Machine-learning estimates, not calculations

sinoite (disilicon dinitride oxide), silicon self-interstitial complexed with a copper interstitial by estimated HSE06 (remark: shallow levels aren't counted) -> (+3/+1) defect level above the top of the valence band 2.12 eV